Approximate values from a learned model for possibly hypothetical materials:

* Au$_2$P [Pnnm]: ML-r2SCAN, quasi-harmonic to first order r2SCAN-calculated average linear thermal expansivity at T = 300 K 12 ×10⁻⁶ K⁻¹
* GeMn$_4$Ru [Cmmm]: ML-DFT-r2SCAN average linear thermal expansion coefficient at 300 K 14 ×10⁻⁶ K⁻¹
* Ge$_3$Hf$_2$Y$_3$ [P6$_3$/mcm]: ML-r2SCAN, quasi-harmonic to first order r2SCAN-calculated average linear thermal expansivity at T = 300 K 9 ×10⁻⁶ K⁻¹
* As$_6$CIn$_6$Si [R3m]: ML-r2SCAN+rVV10, quasi-harmonic to first order r2SCAN-calculated average linear thermal expansivity at T = 300 K 5 ×10⁻⁶ K⁻¹
* Sc5Mg6Zr [Cmmm]: ML-r2SCAN, quasi-harmonic to first order r2SCAN-calculated average linear thermal expansivity at T = 300 K 13 ×10⁻⁶ K⁻¹
* BeGeAs2 [I-42d]: ML-DFT-r2SCAN average linear thermal expansion coefficient at 300 K 6 ×10⁻⁶ K⁻¹
* Mn2CrAl [Fm-3m]: ML-r2SCAN, quasi-harmonic to first order r2SCAN-calculated average linear thermal expansivity at T = 300 K 15 ×10⁻⁶ K⁻¹
* Al$_2$Au$_5$BaMgPPd$_2$ [P4/nmm]: ML-r2SCAN, quasi-harmonic to first order r2SCAN-calculated average linear thermal expansivity at T = 300 K 16 ×10⁻⁶ K⁻¹
* cuspidine-type Ga$_2$Nd$_4$O$_9$: ML-r2SCAN, quasi-harmonic to first order r2SCAN-calculated average linear thermal expansivity at T = 300 K 7 ×10⁻⁶ K⁻¹
* Au$_3$Ca$_4$Sb [I4/mmm]: ML-r2SCAN, quasi-harmonic to first order r2SCAN-calculated average linear thermal expansivity at T = 300 K 20 ×10⁻⁶ K⁻¹
* PbCrSeO6 [C2]: ML-r2SCAN, quasi-harmonic to first order r2SCAN-calculated average linear thermal expansivity at T = 300 K 8 ×10⁻⁶ K⁻¹
* HfNbCu2BO8 [P-42m]: ML-r2SCAN, quasi-harmonic to first order r2SCAN-calculated average linear thermal expansivity at T = 300 K 6 ×10⁻⁶ K⁻¹